Machine-learning estimates, not calculations

* cubic Fe₄N(111)/tetragonal Pt₃Ge(101): ML-estimated r2SCAN+rVV10 work of interfacial separation 4.36 J/m2
* orthorhombic Hf₃AlN(001)/matlockite-type BaHCl(001): ML-estimated r2SCAN+rVV10 (remark: this method failed a lab check: work of separation) work of interfacial separation 0.61 J/m2
* cubic MgPd(110)/cubic LaZn(110): ML-estimated r2SCAN+rVV10 work of interfacial separation 2.08 J/m2
* Sb(0001) in contact with MgWO₄(010) (wolframite structure): ML-estimated r2SCAN+rVV10 (remark: this method failed a lab check: a work of adhesion's change between two substrates) work of separation (WoS) 0.31 J/m2
* tetragonal TiH₂(101)/orthorhombic MoP₂(021): ML-estimated r2SCAN+rVV10 work of interfacial separation 2.46 J/m2
* A-Nd₂O₃(0001)/tetragonal Sr₄As₂O(001): ML-estimated r2SCAN+rVV10 work of interfacial separation 0.69 J/m2
* Fd-3m LiGa(111) on C2/m Ga4GeO8(20-1): ML-estimated r2SCAN+rVV10 (remark: this method failed a lab check: work of separation) work of interfacial separation 0.9 J/m2
* cubic NiAl(111)/trigonal Pd₃P₂S₈(0001): ML-estimated r2SCAN+rVV10 (remark: this method failed a lab check: work of separation) work of interfacial separation 0.85 J/m2
* orthorhombic Si₂N₂O(110)/α-GaF₃(01-12): ML-estimated r2SCAN+rVV10 work of interfacial separation 1.73 J/m2
* orthorhombic ScGe(111)/hexagonal ScB₂(0001): ML-estimated r2SCAN+rVV10 work of interfacial separation 3.6 J/m2
* cubic NaCl(100)/cubic Ag₂O(110): ML-estimated r2SCAN+rVV10 work of interfacial separation 0.65 J/m2
* P63/mmc AuSn(0001) on F-43m CuCl(110): ML-estimated r2SCAN+rVV10 (remark: this method failed a lab check: work of separation) work of interfacial separation 0.87 J/m2